Machine-learning estimates, not calculations

| Crystal | Case | Functional | Remark | Result |
|---|---|---|---|---|
| m-hafnium oxide | selenium-tungsten pair (Se_O–W_Hf) | ML-predicted HSE06 | - | binding energy (positive if they attract) (between neutral defects) 0.67 eV |
| 4H-silicon carbide | chromium-hydrogen pair (Cr_i–H_i) | ML-predicted HSE06 | - | binding energy (positive if they attract) (Cr_i(+2) + H_i(+1) → Cr_i–H_i(+3)) -0.44 eV |
| m-zirconia | titanium-zinc pair (Ti_Zr–Zn_Zr) | ML-HSE06 | shallow levels aren't counted | transition level above valence band (+2/+1) 0.28 eV |
| theta-alumina | lanthanum-sodium pair (La_Al–Na_i) | ML-estimated HSE06 | - | binding energy (positive if they attract) (La_Al(+1) + Na_i(+1) → La_Al–Na_i(+2)) -0.09 eV |